# Surrogate-model predictions for real and hypothetical materials (not first-principles results)

AgB(OH)4 in Pbca, No. 61 | ML-r2SCAN | highest phonon frequency: 3662 cm-1
Na4Mn2Fe2Cu2O9 in I-42d | ML-r2SCAN+U | highest phonon frequency: 755 cm-1
BaGa2Sb2O7 in R32, No. 155 | ML-r2SCAN | highest phonon frequency: 873 cm-1
Ca2F3Br in P-3m1 | ML-r2SCAN | highest phonon frequency: 456 cm-1
Na2HoGaSn2Br12 in I4/mmm, No. 139 | ML-r2SCAN+rVV10 | highest phonon frequency: 260 cm-1
CsMnPO4 in Pnma, No. 62 | ML-r2SCAN+U | highest phonon frequency: 1147 cm-1
ordered BiAs0.5P0.5 in R3m, No. 160 | ML-r2SCAN+rVV10 | highest phonon frequency: 303 cm-1
gallium metaphosphate (GaP3O9) in C2/c, No. 15 | ML-r2SCAN | highest phonon frequency: 1378 cm-1
Li3PaTaAg3F16 in I4/mmm | ML-r2SCAN | highest phonon frequency: 652 cm-1
ZnGa2SiN4 in I-42m | ML-r2SCAN | highest phonon frequency: 911 cm-1
BaZn2Bi6O12 in C2/c, No. 15 | ML-r2SCAN+U | highest phonon frequency: 665 cm-1
Sr2Sn3Se4O2 in P63, No. 173 | ML-r2SCAN+rVV10 | highest phonon frequency: 574 cm-1
CdPt(GaO3)2 in R-3, No. 148 | ML-r2SCAN | highest phonon frequency: 692 cm-1
Nd4Se3Br6 in C2/c, No. 15 | ML-r2SCAN+rVV10 | highest phonon frequency: 223 cm-1
MnFe(PO4)2 in Pmc21, No. 26 | ML-r2SCAN+U | highest phonon frequency: 1220 cm-1
Li3AuH4 in R-3m, No. 166 | ML-r2SCAN | highest phonon frequency: 1798 cm-1